Estimates for ideal, clean interfaces

Within ML-estimated r2SCAN+rVV10, orthorhombic V$_3$B$_4$(001)/rock-salt NaH(100) (remark: this method failed a lab check: work of separation) is found to have an ideal work of separation of 1.32 J m⁻².
Within ML-estimated r2SCAN+rVV10, fcc Ag(100)/tetragonal SnO$_2$(100) (remark: this method failed a lab check: work of separation) is found to have an ideal work of separation of 0.94 J m⁻².